| formula | space group | theory | strongest IR peak position [cm⁻¹] |
|---|---|---|---|
| Tb4N2S3 | C2/m | ML-r²SCAN | 467 |
| α-GaGeTe | - | ML-r2SCAN+rVV10 and r2SCAN | 196 |
| H2 N4 O1 Si4 | Cmc2$_{1}$, no. 36 | ML-r²SCAN | 1135 |
| As1 H2 Na2 O6 P2 Tl1 | C2, no. 5 | ML-r2SCAN+rVV10 and r2SCAN | 1490 |
| KTmS2 | R-3m | ML-r2SCAN+rVV10 and r2SCAN | 189 |
| Be1 Cd1 P4 Si2 | Cm, no. 8 | ML-r²SCAN | 501 |
| O24 P6 Sb1 V3 | P1, no. 1 | ML-r2SCAN and HSE06 | 922 |
| ordered CsCd$_{0.5}$Zn$_{0.5}$F$_{3}$ | Fm$\bar{3}$m, no. 225 | ML-r²SCAN | 291 |